Surrogate-model predictions

ML-predicted r²SCAN+rVV10 predicts that Sr(001) on BN(110) (zinc blende type) (remark: this method failed its lab check) has a work of separation of 1.23 J/m².